Surrogate-model predictions

## wurtzite GaN, Ga_i-N_i pair
estimated HSE06 results
binding energy evaluated at the conduction band's bottom: 2.43 eV